Estimated by a model fitted to DFT

According to ML-predicted r²SCAN+rVV10, SrMg<sub>2</sub>Bi<sub>2</sub>(0001) [P-3m1] covered by platinum digermanide (110) [Pnnm] (remark: this method failed a lab check: work of separation) has an interfacial work of separation of 0.97 J/m^2.

At the ML-predicted r²SCAN+rVV10 level, La(111) on NiSi2(110) (fluorite structure) (remark: this method has passed no lab check, and failed one on pairs that react) shows an interfacial work of separation of 2.78 J/m^2.

At the ML-predicted r²SCAN+rVV10 level, Nb<sub>3</sub>Se<sub>4</sub>(10-10) [P6<sub>3</sub>/m] covered by BaAg<sub>5</sub>(11-21) [P6/mmm] shows an interfacial work of separation of 1.23 J/m^2.

According to ML-predicted r²SCAN+rVV10, germanium(110) [Fd-3m] covered by Nb<sub>4</sub>O<sub>5</sub>(100) [P4<sub>2</sub>/nmc] (remark: this method failed a lab check: work of separation) has an interfacial work of separation of 2.56 J/m^2.